A fitted model's guesses for materials that may not exist

ML-DFT-r2SCAN gives the (001) surface of HoFe2Ni2B (Cmm2) an energy of fluorine adsorption with the regularized-restored SCAN (r²SCAN) functional of -2.31 eV.
ML-DFT-HSE06 predicts that the orthorhombic CsAlCl4(100) surface (Pnma) (from the bulk band edges) has an ionisation energy of 8.13 eV.
ML-r2SCAN+rVV10 predicts that monoclinic Rb6Ta4S25 (C2/c) (remark: without LO-TO splitting) has a highest-frequency Γ mode without LO–TO splitting of 522 1/cm.
ML-DFT-r2SCAN predicts that one aluminum and one copper atom with their lattice sites swapped in rhombohedral CuAlO2 (R-3m) (charge: 0) has a ΔE for site exchange of a nearby atom pair of 5.37 eV.
ML-r2SCAN+rVV10 predicts that the interface between Pb(001) and Ta-terminated Ta2AlC(0001) (211 MAX type) (remark: this method failed a lab check) has a work of separation of 2.60 J m-2.
ML-r2SCAN, quasi-harmonic to first order predicts that BaRaVO4 (C2/c) has a direction-averaged linear expansion coefficient αL(300 K) computed with the r2SCAN functional of 14.3 10⁻⁶/K.
ML-DFT-HSE06 predicts that tetragonal Sc5SnSe4 (I4/m) has an estimated energy gap of 0.00 eV.
ML-DFT-r2SCAN gives amorphous Fe64Si18P13Ta5 (remark: a learned potential made the glass) a formation energy relative to the pure elements of -0.15 eV atom⁻¹.